Estimated by a model fitted to DFT

tetragonal Ti5Te4(110)/hexagonal ScB2(10-11) stack by ML-predicted r2SCAN+rVV10 -> separation work 1.3 J m⁻²
trigonal Sc2C(0001)/trigonal Mg4Ta2O9(0001) stack by ML-predicted r2SCAN+rVV10 (remark: this method failed a lab check: work of separation) -> separation work 0.9 J m⁻²
cubic Mo3Si(100)/tetragonal NbIr(110) stack by ML-predicted r2SCAN+rVV10 -> separation work 4.9 J m⁻²
P42/mnm RuO2(100) on R3c BiAlO3(11-20) by ML-predicted r2SCAN+rVV10 (remark: this method failed a lab check: work of separation) -> separation work 2.6 J m⁻²
rhombohedral RbLuSe2(0001)/cubic ZnSe(111)A stack by ML-predicted r2SCAN+rVV10 -> separation work 0.3 J m⁻²
Fm-3m NbN(100) on Fm-3m Co(111) by ML-predicted r2SCAN+rVV10 -> separation work 2.8 J m⁻²
cubic LaRh2(111)/cubic PdSb2(111) stack by ML-predicted r2SCAN+rVV10 -> separation work 2.9 J m⁻²
Fd-3m LuRh2(110) on Ia-3 Y2O3(110) by ML-predicted r2SCAN+rVV10 (remark: this method failed a lab check: work of separation) -> separation work 1.8 J m⁻²